Estimates, from a fitted model

compound | ML-estimated highest phonon frequency [meV]
Sc3TeO6Br3 98.1
VSnHO4 196
Sr3Fe2Se5 30.6
Y2Zr2S4.9Te2.1 (Fd-3m) 43.0
Ti18H12FeCd2O2 141
DyVS4 58.0
CdHg0.8Ba0.2O2 76.7
TiAsO4 116
Ba2NaClO6 104
BaGd2Cd0.01Ni0.99O5 92.1
Sm0.5Eu0.5FeWO6 (P-3) 111
K3Sb2Br9 26.4
Pb2CaTeO6 91.5
Cu2ScTaO6 102
GaRe2Br 35.5
Sr3MnCo3O8 78.8